# Properties predicted by machine learning for known or invented materials (not calculations)

| Compound | Space group | Method | Result |
|---|---|---|---|
| Co6DyGe6 (21-31) surface | P6/mmm, no. 191 | ML-DFT-r2SCAN | adsorption energy E_ads of H at the r2SCAN level -0.72 eV |
| Ba3Ir3O9Y (11-20) surface | R-3, no. 148 | an ML model of the study of adsorption in HSE06 (starting from r²SCAN's structures) | H adsorption energy (HSE06) -0.53 eV |
| Fe3Ga2Y (211) surface | Pm-3m, no. 221 | an ML model of the study of adsorption in HSE06+D4 (starting from r²SCAN's structures) | HSE06+D4 adsorption energy of sulfur -3.12 eV |
| Mn2O10P3 (010) surface | P2_1/m, no. 11 | an ML model of the study of adsorption in HSE06+D4 (starting from r²SCAN's structures) | CO adsorption energy (HSE06+D4) -0.76 eV |